Learned estimates of DFT results for real and hypothetical materials.

Task: estimate the ML-RPBE result for tetragonal Ti₅N₄(1 3 0) [I4/m, #87].
Answer: ΔE_ads(CO) at the RPBE level -2.6 eV

Q: What does an ML model of the study of adsorption in HSE06+D4 (starting from r²SCAN's structures) give for the (301) surface of Pd6Zn7 [I4/mmm]?
A: The E_ads(H) from HSE06+D4 is -0.4 eV.

Q: What does an ML model of the study of adsorption in HSE06 (starting from r²SCAN's structures) give for orthorhombic Ge₃Sn₇O₂₀(0 0 1) [Cmmm, #65]?
A: The ΔE_ads(CO) at the HSE06 level is -0.6 eV.

Q: What does ML-RPBE give for rhombohedral Rh₄NaK₂RbO₈(10-116) [R-3m, #166]?
A: The ΔE_ads(CH₃) at the RPBE level is 0.5 eV.

Task: estimate the ML model of the study of adsorption in HSE06+D4 (starting from r²SCAN's structures) result for the (112) surface of LaAlSb2 [P-4m2].
Answer: E_ads(H) from HSE06+D4 -0.2 eV

Task: estimate the ML-r2SCAN result for orthorhombic ZnRhNd(2 1 0) [Pnma, #62].
Answer: r²SCAN adsorption energy of NH₃ -0.9 eV

Task: estimate the ML-RPBE result for orthorhombic RuCoLa(2 1 1) [Imma, #74].
Answer: oxygen adsorption energy calculated with the RPBE functional -1.7 eV

Task: estimate the ML model of the study of adsorption in HSE06+D4 (starting from r²SCAN's structures) result for tetragonal MoSiSb(0 0 1) [P4/nmm, #129].
Answer: E_ads(N) from HSE06+D4 1.0 eV

Task: estimate the ML-RPBE result for tetragonal RuS₂(1 1 0) [P4₂/mnm, #136].
Answer: carbon adsorption energy calculated with the RPBE functional 3.0 eV

Q: What does ML-RPBE give for rhombohedral WY₃Sc₄N₈(01-12) [R-3m, #166]?
A: The sulfur adsorption energy calculated with the RPBE functional is -1.6 eV.

Q: What does ML-r2SCAN give for cubic Ir₃Ti(2 2 1) [Pm-3m, #221]?
A: The r²SCAN adsorption energy of H₂O is -0.9 eV.

Task: estimate the ML model of the study of adsorption in HSE06+D4 (starting from r²SCAN+rVV10's structures) result for tetragonal Al₂Ag₂Ca(1 1 4) [I4/mmm, #139].
Answer: E_ads(O) from HSE06+D4 -2.1 eV